ML-r2SCAN with HSE06's shift predicts that As₁₉Te₅₂Se₂₉ glass (remark: a learned potential made the glass; this method failed a lab check) has an estimated Eg (Tauc) of 0.76 eV. ML-r2SCAN+rVV10 gives LiPb(101̄1)/GaAs(100), lattice match 4 (remark: this method failed a lab check) a work of separation (WoS) of 1.21 J m⁻². ML-r2SCAN+rVV10 gives NbF5 (Pmc21) an estimated band-gap energy of 5.62 eV. ML-r²SCAN gives Y5Mg11Sc4Ga8 (R3m) an ωp of 2.09 eV. ML-r²SCAN predicts that CrCu₂(110) (Immm, No. 71) has an E_ads of H₂O (r2SCAN) of -0.62 eV. ML-r²SCAN gives the (001) surface of Pt5Au2 (C2/c) an E_ads of CO (r2SCAN) of -1.17 eV. ML-r²SCAN gives Mo₂B on an AlP(001) substrate an areal energy density of the interface of 1.60 J m⁻². ML-r²SCAN predicts that Sr₄HfTiGe₂O₁₂(0001) (P3₂21, No. 154) has an IP of 5.12 eV.